A fitted model's guesses for possibly hypothetical materials (not calculations)

Within ML-r²SCAN+rVV10 shifted to the HSE06 gap, BaSn(H2PO2)6 (I41/acd) is found to have a Abbe number of 53.4.